# A fitted model's guesses for known or invented materials (not simulated directly)

Calculations on C$_{28}$H$_{22}$N$_{8}$O$_{6}$ in P-1, No. 2 with ML-r2SCAN+rVV10 shifted to the HSE06 gap yield a direct absorption edge (α = 1 μm⁻¹) of 3.3 eV.

With ML-r2SCAN+U shifted to the HSE06 gap, we obtain for Na$_{4}$CoF$_{7}$ in P-1, No. 2 a direct absorption edge (α = 1 μm⁻¹) of 4.2 eV.